C_N in MgB9N (R-3m) was studied in ML-r²SCAN with HSE06 band edges (remark: further charges may be stable), where its (0/-1) level's depth below the conduction band minimum equals 0.88 eV.
As on Si's site in SiTe2 (Fdd2) was studied in ML-HSE06 hybrid DFT (remark: further charges may be stable), where its (0/-1) level's depth below the conduction band minimum equals 0.91 eV.
Within ML-HSE06 hybrid DFT, O_Br in ErMoO4Br (C2/m) (remark: further charges may be stable; 4f levels left out) is found to have a (0/-1) level's depth below the conduction band minimum of 1.51 eV.
S_Al in ordered NaAlSe0.5S1.5 (C2) was studied in ML-r²SCAN with HSE06 band edges (remark: further charges may be stable), where its (0/-1) level's depth below the conduction band minimum equals 2.57 eV.
Li on Se's site in BaAsSe3 (P21/c) was studied in ML-r²SCAN+rVV10 with HSE06 band edges (remark: further charges may be stable), where its (0/-1) level's depth below the conduction band minimum equals 1.12 eV.
C_Sb in ScPdSb (F-43m) was studied in ML-HSE06 hybrid DFT (remark: further charges may be stable), where its (0/-1) level's depth below the conduction band minimum equals 0.46 eV.
Within ML-HSE06 hybrid DFT, Co_Gd in Gd2Si2O7 (C2/m) (remark: further charges may be stable) is found to have a (0/-1) level's depth below the conduction band minimum of 4.31 eV.
N on O's site in CaMgSi2O6 (C2/c) was studied in ML-HSE06 hybrid DFT (remark: further charges may be stable), where its (0/-1) level's depth below the conduction band minimum equals 4.35 eV.
Within ML-HSE06 hybrid DFT, Rh_Ca in diopside-type CaMgGe2O6 (remark: further charges may be stable) is found to have a (0/-1) level's depth below the conduction band minimum of 0.62 eV.
Within ML-HSE06 hybrid DFT, Co_Sn in SnTe (Pnma) (remark: further charges may be stable) is found to have a (0/-1) level's depth below the conduction band minimum of 0.11 eV.
Within ML-HSE06 hybrid DFT, Mg on In's site in In3GaP4 (P-43m) (remark: further charges may be stable) is found to have a (0/-1) level's depth below the conduction band minimum of 1.52 eV.
Within ML-r²SCAN with HSE06 band edges, Mg_Si in Cu2MgSiO4 (Pmn21) (remark: further charges may be stable) is found to have a (0/-1) level's depth below the conduction band minimum of 2.07 eV.
N_S in Cd3SeS2 (Fdd2) was studied in ML-r²SCAN+rVV10 with HSE06 band edges (remark: further charges may be stable), where its (0/-1) level's depth below the conduction band minimum equals 1.43 eV.
O vacancy in C8H8O2Se (P-1) was studied in ML-r²SCAN with HSE06 band edges (remark: further charges may be stable), where its (0/-1) level's depth below the conduction band minimum equals 0.59 eV.
Within ML-HSE06 hybrid DFT, C_P in Ba3(BO3)P (P63/mmc) (remark: further charges may be stable) is found to have a (0/-1) level's depth below the conduction band minimum of 0.86 eV.
Within ML-r²SCAN+rVV10 with HSE06 band edges, Sc on Cd's site in HgCd2Te2Se (Cmc21) (remark: further charges may be stable) is found to have a (0/-1) level's depth below the conduction band minimum of 0.01 eV.
Within ML-HSE06 hybrid DFT, V_P in ZnSiAsP (Cc) (remark: further charges may be stable) is found to have a (0/-1) level's depth below the conduction band minimum of 0.80 eV.
As vacancy in As2Te3 (P21/c) was studied in ML-HSE06 hybrid DFT (remark: further charges may be stable), where its (0/-1) level's depth below the conduction band minimum equals 0.70 eV.
Within ML-r²SCAN with HSE06 band edges, Si on N's site in BeGeN2 (Pmc21) (remark: further charges may be stable) is found to have a (0/-1) level's depth below the conduction band minimum of 1.85 eV.
Within ML-HSE06 hybrid DFT, S_Ir in Tl2IrS3 (P-1) (remark: further charges may be stable) is found to have a (0/-1) level's depth below the conduction band minimum of 0.48 eV.
Sn_In in ordered CuIn0.5Al0.5S2 (I-42m) was studied in ML-r²SCAN with HSE06 band edges (remark: further charges may be stable), where its (0/-1) level's depth below the conduction band minimum equals 0.35 eV.
Within ML-r²SCAN with HSE06 band edges, O_i in CaAl2O4 (C2/m) (remark: further charges may be stable) is found to have a (0/-1) level's depth below the conduction band minimum of 3.45 eV.
Within ML-r²SCAN with HSE06 band edges, Y_Ba in ordered Ba3.75Sr1.25Pd2O9 (P321) (remark: further charges may be stable) is found to have a (0/-1) level's depth below the conduction band minimum of 0.83 eV.
B_i in beta-NaBH4 (P42/nmc) was studied in ML-HSE06 hybrid DFT (remark: further charges may be stable), where its (0/-1) level's depth below the conduction band minimum equals 1.97 eV.
Within ML-r²SCAN with HSE06 band edges, Mg_Ga in Ga2Si2O7 (P21/c) (remark: further charges may be stable) is found to have a (0/-1) level's depth below the conduction band minimum of 4.45 eV.
Within ML-r²SCAN with HSE06 band edges, C_N in Mg2GaPN4 (Pmn21) (remark: further charges may be stable) is found to have a (0/-1) level's depth below the conduction band minimum of 2.07 eV.
Within ML-HSE06 hybrid DFT, V_O in Cs5Nb2O4Br9 (Immm) (remark: further charges may be stable) is found to have a (0/-1) level's depth below the conduction band minimum of 0.57 eV.
Ge_As in ordered Ga0.5Al0.5As (P-4m2) was studied in ML-r²SCAN with HSE06 band edges (remark: further charges may be stable), where its (0/-1) level's depth below the conduction band minimum equals 1.59 eV.
Within ML-HSE06 hybrid DFT, Zr_Al in AgHg2AlTe4 (I-42m) (remark: further charges may be stable) is found to have a (0/-1) level's depth below the conduction band minimum of 0.01 eV.
Li_Hg in ordered Hg0.5Cd0.5Te (P3m1) was studied in ML-DD-RSH-CAM (remark: further charges may be stable), where its (0/-1) level's depth below the conduction band minimum equals 0.64 eV.
Li_Ca in Ca5Sn2As6 (Pbam) was studied in ML-DD-RSH-CAM (remark: further charges may be stable), where its (0/-1) level's depth below the conduction band minimum equals 0.80 eV.
Within ML-r²SCAN with HSE06 band edges, O_As in chalcopyrite BeGeAs2 (remark: further charges may be stable) is found to have a (0/-1) level's depth below the conduction band minimum of 0.74 eV.